Estimates, from a fitted model

Table. ML-estimated band-gap energy [eV].
CdS$_{4}$SiAg$_{2}$ = 2.72
CuGaBr$_{4}$ = 3.47
Cs$_{3}$Fe$_{0.8}$Sc$_{0.2}$F$_{6}$ = 4.00
Dy$_{0.04}$Y$_{0.96}$Cu$_{3}$S$_{3}$ = 1.65
InK$_{3}$O$_{3}$ = 3.06
CsBiTe2 = 0.54
Cs$_{1.96}$K$_{0.04}$SnI$_{4}$Br$_{2}$ = 1.49
B$_{2}$Rh$_{2}$O$_{7}$ = 1.67